# Properties predicted by machine learning for known or invented materials (not first-principles results)

Calculations on a film of Cu₂HgGeS₄(110) on YSF(0001) with ML-r²SCAN+rVV10 with HSE06 band edges yield a valence band discontinuity ΔE_v (positive if higher in the film) of 0.93 eV. Calculations on a film of CaMoO₄(001) on Na₃As(0001) with ML-r²SCAN+rVV10 with HSE06 band edges yield a valence band discontinuity ΔE_v (positive if higher in the film) of -4.42 eV. Calculations on P-1 HfZrO4(001) [baddeleyite (001)] on C2/m NiPS3(001) with ML-r²SCAN+rVV10 with HSE06 band edges yield a valence band discontinuity ΔE_v (positive if higher in the film) of -1.20 eV. With ML-r²SCAN+rVV10 with HSE06 band edges, we obtain for a film of Cu₃TaS₄(110) on Cu₂ZnGeTe₄(100) a valence band discontinuity ΔE_v (positive if higher in the film) of -0.84 eV. With ML-r²SCAN+rVV10 with HSE06 band edges, we obtain for a film of Ga₂Te₅(101) on LaOBr(001) a valence band discontinuity ΔE_v (positive if higher in the film) of 2.26 eV. With ML-r²SCAN+rVV10 with HSE06 band edges, we obtain for a film of LiF(100) on As₂Te₃(100) a valence band discontinuity ΔE_v (positive if higher in the film) of -4.66 eV. With ML-r²SCAN+rVV10 with HSE06 band edges, we obtain for a film of AlP(110) on HfO₂(011) [Pbca] a valence band discontinuity ΔE_v (positive if higher in the film) of 2.95 eV. With ML-r²SCAN+rVV10 with HSE06 band edges, we obtain for a film of BaTe(100) on MgO₂H₂(0001) a valence band discontinuity ΔE_v (positive if higher in the film) of 2.19 eV. Calculations on a film of Ca₃WO₆(001) on BaO(100) with ML-r²SCAN+rVV10 with HSE06 band edges yield a valence band discontinuity ΔE_v (positive if higher in the film) of -1.28 eV. Calculations on P2/c GdTaO4(001) on R-3m RbSmO2(10-14) with ML-r²SCAN+rVV10 with HSE06 band edges (remark: 4f levels left out) yield a valence band discontinuity ΔE_v (positive if higher in the film) of -1.07 eV. Calculations on R-3c IrF3(10-11) on F-43m GaAs(100) with ML-r²SCAN+rVV10 with HSE06 band edges yield a valence band discontinuity ΔE_v (positive if higher in the film) of -0.83 eV. With ML-r²SCAN+rVV10 with HSE06 band edges, we obtain for a film of SiO₂(100) [I4̄2d] on GeSb₂Te₄(0001) a valence band discontinuity ΔE_v (positive if higher in the film) of -4.47 eV. Calculations on a film of tetragonal HfO₂(100) on HoNiSb(110) with ML-r²SCAN+rVV10 with HSE06 band edges (remark: 4f levels left out) yield a valence band discontinuity ΔE_v (positive if higher in the film) of -4.46 eV. With ML-r²SCAN+rVV10 with HSE06 band edges, we obtain for a film of hexagonal BN(0001) on Sr₃P₄(100), fit 3 a valence band discontinuity ΔE_v (positive if higher in the film) of -2.40 eV. With ML-r²SCAN+rVV10 with HSE06 band edges, we obtain for a film of Gd₃NbO₇(100) on Ca₂Ge(011) (remark: 4f levels left out) a valence band discontinuity ΔE_v (positive if higher in the film) of -4.30 eV. With ML-r²SCAN+rVV10 with HSE06 band edges, we obtain for Pbca ZnSb(010) on Fd-3m Ge(110), fit 2 a valence band discontinuity ΔE_v (positive if higher in the film) of -0.23 eV. Calculations on a film of Cu₃NbS₄(110) on NaNO₃(101̄4) with ML-r²SCAN+rVV10 with HSE06 band edges yield a valence band discontinuity ΔE_v (positive if higher in the film) of 3.06 eV. Calculations on a film of GeSe(100) on TaBO₄(110) with ML-r²SCAN+rVV10 with HSE06 band edges yield a valence band discontinuity ΔE_v (positive if higher in the film) of 4.42 eV. Calculations on a film of HoNiSb(110) on Ar(111), fit 2 with ML-r²SCAN+rVV10 with HSE06 band edges (remark: 4f levels left out) yield a valence band discontinuity ΔE_v (positive if higher in the film) of 7.04 eV. Calculations on a film of BaSiN₂(010) on CdTiAs₂(110) [I4̄2d] with ML-r²SCAN+rVV10 with HSE06 band edges yield a valence band discontinuity ΔE_v (positive if higher in the film) of 0.32 eV. With ML-r²SCAN+rVV10 with HSE06 band edges, we obtain for a film of Sb₂Te₂Se(0001) on ZnF₂(101) a valence band discontinuity ΔE_v (positive if higher in the film) of 4.66 eV. Calculations on a film of NaN₃(011̄2) on rhombohedral GeTe(112̄0) with ML-r²SCAN+rVV10 with HSE06 band edges yield a valence band discontinuity ΔE_v (positive if higher in the film) of -2.01 eV. With ML-r²SCAN+rVV10 with HSE06 band edges, we obtain for a film of KYS₂(101̄4) on NaF(100) a valence band discontinuity ΔE_v (positive if higher in the film) of 4.40 eV. With ML-r²SCAN+rVV10 with HSE06 band edges, we obtain for a film of Ba₄Sb₂O(101) on ZnTe(100) a valence band discontinuity ΔE_v (positive if higher in the film) of 0.64 eV.